Q: What does ML-r2SCAN+rVV10 give for SrPdIn4 (P-3m1)?
A: The cohesion energy calculated with SO coupling is 3.16 eV per atom.

Q: What does ML-r2SCAN give for Mn3In4Si3Ir3Rh4 (Amm2)?
A: The cohesion energy calculated with SO coupling is 4.78 eV per atom.

Task: estimate the ML-r2SCAN result for Y2Pt4Zn5 (Fmmm).
Answer: cohesion energy calculated with SO coupling 4.02 eV per atom

Q: What does ML-r2SCAN+rVV10 give for InAgGeTe4 (I-4, No. 82)?
A: The cohesion energy calculated with SO coupling is 2.83 eV per atom.

Q: What does ML-r2SCAN+rVV10 give for LaSc5Sb6 (C2/m)?
A: The cohesion energy calculated with SO coupling is 4.66 eV per atom.

Task: estimate the ML-r2SCAN result for Ir14Zn9Ti21Zr13 (P4/mmm, No. 123).
Answer: cohesion energy calculated with SO coupling 5.42 eV per atom

Q: What does ML-r2SCAN give for Sn3Pd (Cmce, No. 64)?
A: The cohesion energy calculated with SO coupling is 3.49 eV per atom.

Q: What does ML-r2SCAN give for ZnFe2Sc (Cmcm, No. 63)?
A: The cohesion energy calculated with SO coupling is 3.75 eV per atom.